Properties predicted by machine learning for materials that may not exist:

- BiGe7F32 (I-43m): ML-DFT-HSE06 predicted bandgap 1.84 eV
- YCuS2 (Pnma), P at the S position, in the growth regime where the defect forms most readily: ML-r²SCAN with HSE06 band edges (remark: further charges may be stable) defect formation energy at mid-gap 1.22 eV
- Ag2CoSnSe4 (Pmn21), absolute temperature 300 K: ML-DFT-r2SCAN isotopically pure lattice thermal conductivity 0.87 W m-1 K-1
- a-Al-Pb-O (cation ratio Al:Pb = 79:21): ML-r²SCAN+rVV10 (remark: a learned potential made the glass) mass per unit volume 4.57 g/cc
- Li3PPtSeS4O5 (C2), absolute temperature 300 K: ML-DFT-r2SCAN isotopically pure lattice thermal conductivity 1.88 W m-1 K-1
- amorphous silicon yttrium lanthanum aluminum oxide (Si0.37Y0.25La0.26Al0.12O1.685): ML-DFT-r2SCAN (remark: a learned potential made the glass) E_form -3.42 eV/atom
- W3U4 (I4/mmm): ML-DFT-PBEsol resistivity ρ at 300 K 47 micro-ohm cm
- ScAuIn2 (P4/mmm): ML-DFT-r2SCAN Drude plasma frequency 5.67 eV
- R-3m RbLaS2(10-14) on P3221 SiO2(10-11), fit 2: ML-r²SCAN+rVV10 with HSE06 band edges valence-band offset (RbLaS2 minus SiO2) 2.96 eV
- Ba4Gd2TiIrS12 (C222): ML-DFT-r2SCAN heat of formation -1.85 eV/atom
- ZrAs2 (P4/nmm), (001) surface: ML-DFT-r2SCAN r²SCAN adsorption energy of F -0.78 eV
- Ti5Mg3O (P63/mcm), (10-11) surface: ML-DFT-r2SCAN vacuum work function 3.65 eV
- film of FeNb on a-Al2O3: ML-DFT-r2SCAN (remark: a learned potential made the glass; this method failed a lab check) WF_eff 3.85 eV
- amorphous Y43La31Nb26 oxynitride with 13% N: ML-r²SCAN with HSE06's shift (remark: a learned potential made the glass; this method failed a lab check) predicted optical gap E_opt from Tauc extrapolation 3.84 eV
- Ag3Tm2VO6 (C2/m), (131) surface: an ML model of the study of adsorption in HSE06 (starting from r²SCAN's structures) HSE06 adsorption energy of H -0.26 eV
- beta-NaFeO2-type magnesium tin nitride, (110) surface, from the bulk band edges: ML-DFT-r2SCAN ionization potential 5.54 eV
- PrHgTl (P63/mmc): ML-DFT-r2SCAN Drude plasma frequency 3.48 eV
- ScTiAgSn2Pt (F-43m), neutral Ag vacancy, Ag-rich: ML-DFT-r2SCAN formation enthalpy 0.95 eV
- Ca2ZrMoO6 (P21/c): ML-r²SCAN+U (remark: without LO-TO splitting) maximum zone-center phonon frequency (no LO-TO splitting) 776 1/cm
- β-Al0.5In0.25Ga1.25O3/β-Al1.25In0.25Ga0.5O3 heterojunction, (010) orientation, at the in-plane lattice constant of β-Al0.5Ga1.5O3: an ML model of a dielectric-dependent hybrid with spin–orbit coupling (remark: this method failed a lab check) valence-band offset (β-Al0.5In0.25Ga1.25O3 minus β-Al1.25In0.25Ga0.5O3) 0.26 eV
- FrMo(SeO4)2 (P-3m1): ML-r²SCAN+U conduction-band effective mass 1.53 mₑ
- Zn3In2Se6 (R3), V on In's site: ML-DD-RSH-CAM (remark: further charges may be stable) (0/-) CTL above the VBM 1.80 eV
- La18HfSb2Se24 (P3m1): ML-DFT-r2SCAN bulk modulus B 56 GPa
- Mn2Ir2Pd (I4/mmm), (105) surface: ML-DFT-r2SCAN r²SCAN adsorption energy of Cl -1.53 eV
- glaucochroite (CaMnSiO4): ML-r²SCAN+U and HSE06 electronic part of the relative permittivity (εel) 2.95
- rhombohedral MoS2(0001) with a Mg2Si(110) overlayer: ML-r²SCAN+rVV10 with HSE06 band edges valence-band offset (Mg2Si minus MoS2) 0.85 eV
- BiCoO3 (bismuth cobaltate) (Fd-3m): ML-r²SCAN+U heat of formation -1.16 eV/atom
- LiSb2Se4 (Fd-3m): ML-r²SCAN+rVV10 bulk modulus B 43.1 GPa
- Au2Pb on Si(110), with segregated Li: ML-DFT-r2SCAN interfacial energy σ 0.28 J/m^2
- SrHg5 (P6/mmm): ML-DFT-r2SCAN Drude plasma frequency 5.20 eV
- Ca(111) in contact with rhombohedral perovskite-structured LaAlO3(10−14): ML-r²SCAN+rVV10 with HSE06 band edges electron barrier height 0.69 eV
- Hf2RuPdBi2 (I-42d), Te at the Bi position: ML-r²SCAN with HSE06 band edges (remark: further charges may be stable) (+/0) CTL above the VBM 0.54 eV